{"compound": "C3 La3 Y1", "space_group": "P-6", "system": "at 300 K", "method": "ML-DFT-r2SCAN", "median lifetime (heat carriers) [ps]": 3.8}
{"compound": "Ca2CuTeSe4O2", "space_group": "C2/m", "system": "(110) surface", "method": "ML-r²SCAN+U", "tensile surface stress averaged over directions [N/m]": 0.2}
{"compound": "Y4WSn3", "space_group": "I4/mmm", "method": "ML-DFT-r2SCAN", "interband ε2 (5 eV)": 9}
{"compound": "O3 Zn1 Zr1", "space_group": "Pnma", "method": "ML-DFT-r2SCAN", "vibrational free energy (1000 K) [meV/atom]": -241}
{"compound": "Al4 Ca3 Se2", "space_group": "P-62m", "method": "ML-DFT-r2SCAN", "reflectance (450 nm) [%]": 48}
{"compound": "Ag1 Mg1 Sc1 Sn2", "space_group": "I-4m2", "method": "ML-DFT-r2SCAN", "reflectance (550 nm) [%]": 54}
{"compound": "Ni1 Ti2 Y6", "space_group": "P-62m", "method": "ML-r²SCAN+rVV10", "elastic constant (C11) [GPa]": 88}
{"compound": "SiS2", "space_group": "I-42d", "system": "interstitial Se", "method": "ML-r²SCAN, against HSE06's band edges", "defect's deepest level, from the nearer band edge [eV]": 1.3}